Formula; Symmetry; Case; Method; Result
O6 Rh1 Sb1 Sr2; P21/c; at 300 K; ML-r2SCAN meta-GGA; κ_L (isotopically pure) 3.6 W m⁻¹ K⁻¹
As1 Bi1 Sr2 Zn1; P21/m; at 300 K; ML-r²SCAN+rVV10; κ_L (isotopically pure) 1.48 W m⁻¹ K⁻¹
CeRuH6; R-3m; temperature: 300; ML-r2SCAN meta-GGA; isotopically pure average lattice thermal conductivity at 300 K (r2SCAN, BTE) 10.3 W m⁻¹ K⁻¹
C18H18N2; P-1; temperature: 300; ML-r2SCAN meta-GGA; isotopically pure average lattice thermal conductivity at 300 K (r2SCAN, BTE) 1.82 W m⁻¹ K⁻¹
Ba1 O6 Pb1 Te1; P-6c2; at 300 K; ML-r2SCAN meta-GGA; κ_L (isotopically pure) 5.2 W m⁻¹ K⁻¹
Rb2Ca2Pb2Mg3Ge4S16; I-42d; -; ML-r2SCAN meta-GGA; isotopically pure average lattice thermal conductivity at 300 K (r2SCAN, BTE) 0.46 W m⁻¹ K⁻¹
Cu3ZnF8; Cm; at 300 K; ML-r²SCAN+U; κ_L (isotopically pure) 1.74 W m⁻¹ K⁻¹
Li2 O3 Pt1; Fddd; at 300 K; ML-r2SCAN meta-GGA; κ_L (isotopically pure) 4.1 W m⁻¹ K⁻¹
Ge2 Mg1 O5; P21/m; temperature: 300; ML-r2SCAN meta-GGA; isotopically pure average lattice thermal conductivity at 300 K (r2SCAN, BTE) 10.1 W m⁻¹ K⁻¹
Ca1 Na1 Te2 Tl1; Imm2; at 300 K; ML-r²SCAN+rVV10; κ_L (isotopically pure) 0.75 W m⁻¹ K⁻¹
Ba2Zn3Se5; P2/c; at 300 K; ML-r2SCAN meta-GGA; κ_L (isotopically pure) 0.75 W m⁻¹ K⁻¹
Li8SiO6; P63cm; at 300 K; ML-r2SCAN meta-GGA; κ_L (isotopically pure) 8.9 W m⁻¹ K⁻¹
Ba1 Lu2 Mg3 O9 Sr2; Cmc21; -; ML-r2SCAN meta-GGA; isotopically pure average lattice thermal conductivity at 300 K (r2SCAN, BTE) 3.18 W m⁻¹ K⁻¹
Bi2 O1 Te2; Cmc21; at 300 K; ML-r²SCAN+rVV10; κ_L (isotopically pure) 1.07 W m⁻¹ K⁻¹
Mn1 P2 Se4; R-3m; at 300 K; ML-r²SCAN+rVV10; κ_L (isotopically pure) 3.8 W m⁻¹ K⁻¹
As1 Ca1 F1 Zn1; P21; -; ML-r2SCAN meta-GGA; isotopically pure average lattice thermal conductivity at 300 K (r2SCAN, BTE) 2.67 W m⁻¹ K⁻¹
Ag3 K4 Pa1 Se12 Ti1; P-43m; -; ML-r2SCAN meta-GGA; isotopically pure average lattice thermal conductivity at 300 K (r2SCAN, BTE) 0.36 W m⁻¹ K⁻¹
Ba1 Mn1 O8 Te2; I-4m2; at 300 K; ML-r²SCAN+U; κ_L (isotopically pure) 1.36 W m⁻¹ K⁻¹
Mg2 Se1 Te1; R3m; at 300 K; ML-r²SCAN+rVV10; κ_L (isotopically pure) 12.8 W m⁻¹ K⁻¹
SnCl2·2H2O; P21/c; -; ML-r2SCAN meta-GGA; isotopically pure average lattice thermal conductivity at 300 K (r2SCAN, BTE) 0.82 W m⁻¹ K⁻¹
Ca2 In1 N4 Sb1; Pmn21; -; ML-r2SCAN meta-GGA; isotopically pure average lattice thermal conductivity at 300 K (r2SCAN, BTE) 18.1 W m⁻¹ K⁻¹
C4H12N4O6; C2/m; at 300 K; ML-r2SCAN meta-GGA; κ_L (isotopically pure) 2.53 W m⁻¹ K⁻¹
Cu4 Mg1 O3; I-4; at 300 K; ML-r2SCAN meta-GGA; κ_L (isotopically pure) 2.10 W m⁻¹ K⁻¹
KBa3BiTe2; P1; at 300 K; ML-r2SCAN meta-GGA; κ_L (isotopically pure) 0.93 W m⁻¹ K⁻¹